These calculated values have been blurred a little, so none is exact

- wurtzite GaN (space group P63mc), Al on Ga's site next to interstitial F: approximate HSE06 (remark: Al_Ga–F_i can rearrange into a lower defect) +1/-1 thermodynamic level (from VBM) 0.54 eV
- 4H-SiC, first-neighbour pair formed by substitutional Ge on the Si site and F occupying one C site: approximate HSE06 binding energy (positive if they attract) (F_C(+1) + Ge_Si(0) → F_C–Ge_Si(+1)) -0.08 eV
- monoclinic HfO2, Ca_Hf-F_i pair: approximate HSE06 (remark: Ca_Hf–F_i can rearrange into a lower defect; F_i can rearrange into a lower defect) energy gain upon Ca_Hf(-2) + F_i(-1) → Ca_Hf–F_i(-3) 0.13 eV
- α-Al2O3 (space group R-3c), germanium in place of one aluminum atom beside fluorine on the oxygen site: approximate HSE06 energy of the +2/0 transition above the valence band top 5.04 eV